monolayer PdS2 contacted by TaN (100)
functional: ML-r²SCAN+rVV10 with HSE06 band edges
remark: this method failed a lab check
Schottky barrier Φn: 0.97 eV

monolayer PdSe2 contacted by TaC (100)
functional: ML-r²SCAN+rVV10 with HSE06 band edges
remark: this method failed a lab check
Schottky barrier Φn: 0.77 eV

monolayer GeSe contacted by Rh (111)
functional: ML-r²SCAN+rVV10 with HSE06 band edges
remark: this method failed a lab check
Schottky barrier Φn: 0.79 eV

monolayer PtTe2 on Pd(111)
functional: ML-r²SCAN+rVV10 with HSE06 band edges
remark: this method failed a lab check
Schottky barrier Φn: 1.03 eV

monolayer ZrS2 on NiSi2(110)
functional: ML-r²SCAN+rVV10 with HSE06 band edges
remark: this method failed a lab check
Schottky barrier Φn: 0.35 eV

monolayer HfS2 contacted by HfN (100)
functional: ML-r²SCAN+rVV10 with HSE06 band edges
remark: this method failed a lab check
Schottky barrier Φn: 0.22 eV

monolayer WSi2N4 on TiN(100)
functional: ML-r²SCAN+rVV10 with HSE06 band edges
remark: this method failed a lab check
Schottky barrier Φn: 0.08 eV

monolayer PtSe2 on Ag(111)
functional: ML-r²SCAN+rVV10 with HSE06 band edges
remark: this method failed a lab check
Schottky barrier Φn: 0.73 eV